Q: What does ML-r2SCAN+rVV10 give for MgSnBr4 (space group No. 10)?
A: The E_coh is 3.08 eV per atom.

Task: estimate the ML-DFT-r2SCAN result for Ti2Al2GaCo8Sn3 (space group P63/mmc).
Answer: E_coh 4.45 eV per atom

Q: What does ML-DFT-r2SCAN give for KPuSeS (space group No. 160)?
A: The E_coh is 4.33 eV per atom.

Task: estimate the ML-r2SCAN+rVV10 result for KNa3Li2As4P6 (space group No. 156).
Answer: E_coh 3.09 eV per atom

Task: estimate the ML-DFT-r2SCAN result for Hf3Ti9Fe8Ir4 (space group No. 5).
Answer: E_coh 5.81 eV per atom

Q: What does ML-DFT-r2SCAN give for OPd2 (space group No. 225)?
A: The E_coh is 3.82 eV per atom.

Task: estimate the ML-DFT-r2SCAN result for Ba2AgAu4Zn3 (space group No. 115).
Answer: E_coh 2.97 eV per atom

Task: estimate the ML-DFT-r2SCAN result for Ta2ReCo9 (space group No. 166).
Answer: E_coh 5.51 eV per atom

Task: estimate the ML-r2SCAN+rVV10 result for CsTlBeBr4 (space group P21/m).
Answer: E_coh 3.27 eV per atom

Q: What does ML-r2SCAN+rVV10 give for Ge2BrF3 (space group No. 19)?
A: The E_coh is 3.80 eV per atom.

Q: What does ML-DFT-r2SCAN give for BaZr9TiO13 (space group No. 91)?
A: The E_coh is 7.02 eV per atom.

Q: What does ML-DFT-r2SCAN give for ScSO4 (space group No. 7)?
A: The E_coh is 5.47 eV per atom.

Task: estimate the ML-DFT-r2SCAN result for Ti4O4Te3 (space group Cm).
Answer: E_coh 5.53 eV per atom

Task: estimate the ML-DFT-r2SCAN result for Ba8PdMg4 (space group No. 52).
Answer: E_coh 2.17 eV per atom

Task: estimate the ML-DFT-r2SCAN result for SrLi2V2Ag4CO11 (space group No. 2).
Answer: E_coh 4.88 eV per atom

Task: estimate the ML-DFT-r2SCAN result for La6PtPd (space group No. 139).
Answer: E_coh 4.73 eV per atom

Task: estimate the ML-DFT-r2SCAN result for Ni3RhAs2 (space group No. 26).
Answer: E_coh 4.47 eV per atom

Q: What does ML-DFT-r2SCAN give for Hf4GeC2 (space group Cmcm)?
A: The E_coh is 7.28 eV per atom.

Q: What does ML-DFT-r2SCAN give for Mg2Zr5Nb5Zn8 (space group No. 123)?
A: The E_coh is 3.99 eV per atom.

Task: estimate the ML-DFT-r2SCAN result for Hf3V2Pt (space group No. 123).
Answer: E_coh 6.13 eV per atom

Q: What does ML-r2SCAN+rVV10 give for Rb2ZrBi2 (space group No. 72)?
A: The E_coh is 3.03 eV per atom.

Task: estimate the ML-DFT-r2SCAN result for La4Mg25Sc2Cr (space group No. 38).
Answer: E_coh 2.24 eV per atom

Q: What does ML-DFT-r2SCAN give for Y4Mg5Al3In4Fe6 (space group No. 194)?
A: The E_coh is 3.50 eV per atom.

Task: estimate the ML-DFT-r2SCAN result for AlRuO4 (space group No. 81).
Answer: E_coh 5.50 eV per atom

Task: estimate the ML-DFT-r2SCAN result for Cs2CaBeCl6 (space group No. 225).
Answer: E_coh 3.79 eV per atom

Q: What does ML-DFT-r2SCAN give for Te2NbPd9 (space group No. 123)?
A: The E_coh is 4.25 eV per atom.

Q: What does ML-DFT-r2SCAN give for ScHfSi (space group No. 129)?
A: The E_coh is 5.72 eV per atom.

Q: What does ML-DFT-r2SCAN give for Cs3In(PO4)2 (space group No. 12)?
A: The E_coh is 4.79 eV per atom.

Task: estimate the ML-DFT-r2SCAN result for Ca2Y7Al2Cu22Au (space group I41md).
Answer: E_coh 4.10 eV per atom

Q: What does ML-r2SCAN+rVV10 give for MgThN2 (space group No. 166)?
A: The E_coh is 5.86 eV per atom.

Q: What does ML-DFT-r2SCAN give for HfAl2Co2Pd2As4 (space group No. 6)?
A: The E_coh is 4.40 eV per atom.

Task: estimate the ML-r2SCAN+rVV10 result for Hf2GeW2O12 (space group No. 15).
Answer: E_coh 6.80 eV per atom